orthorhombic YF3(010)/tetragonal Si3Ge(110) [diamond structure (100)] heterojunction by ML-r2SCAN+rVV10 with HSE06 band edges => valence band discontinuity ΔE_v (positive if higher in YF3) -6.69 eV
Fm-3m Ag(111) on Fm-3m PbSe(100) by ML-r2SCAN+rVV10 with HSE06 band edges (remark: this method failed a lab check) => barrier height Φ_Bn -0.30 eV
Pd13Si2 (P-1), (010) surface by ML-RPBE => γ_surf 1.16 J/m2
rhombohedral ZnNa4SbAs (R3m), (10-11) facet by ML-r2SCAN meta-GGA => γ_surf 0.32 J/m2
a-Al38.4B1.6O60 by ML-r2SCAN meta-GGA (remark: a learned potential made the glass) => static dielectric constant 8.3
rhombohedral Mo4Ti (R-3m), (11-26) facet by an ML model of the study of adsorption in HSE06+D4 (starting from r2SCAN's structures) => ΔE_ads(H2O) at the HSE06-D4 level -0.91 eV
tetragonal VTa2P2 (I4/mmm), (001) facet by ML-RPBE => CO adsorption energy (RPBE) -0.97 eV
trigonal KGaAlF6 (P3m1) by ML-HSE06 hybrid DFT => estimated energy gap 5.16 eV
rhombohedral BiTiAs8Se7 (R3m) by ML-r2SCAN+rVV10 => shear elastic modulus 12.6 GPa
a-B23.3Ta8Ba6.9O61.8 by ML-r2SCAN meta-GGA (remark: a learned potential made the glass) => static dielectric constant 9.0
orthorhombic Ga12AlMg2Y2Li (Pmc21), (104) facet by ML-r2SCAN meta-GGA => γ_surf 0.79 J/m2
a-Ge13.1Zr11.4Si7.4B1.7O66.4 by ML-r2SCAN+rVV10 (remark: a learned potential made the glass) => density (d) 3.92 g/cm³
tetragonal MoDyZr2Ge2 (P-4m2), (111) facet by ML-r2SCAN meta-GGA => γ_surf 1.69 J/m2
trigonal CdCeI6 (P-31m) by ML-r2SCAN+rVV10 => shear elastic modulus 6.4 GPa
triclinic La2AcRb9O9 (P-1) by ML-HSE06 hybrid DFT => electronic contribution to the dielectric constant 2.94
Sr2LaAlTcO7 (P1) by ML-r2SCAN meta-GGA => electron effective mass m* 2.61 m0